{"compound": "NiLa4Ge8", "space_group": "Pmm2", "method": "ML-DFT-r2SCAN", "lowest plasma frequency [eV]": 1.28}
{"compound": "Nb26Si3Pt3", "space_group": "P6_3/mmc", "method": "ML-DFT-r2SCAN", "lowest plasma frequency [eV]": 2.07}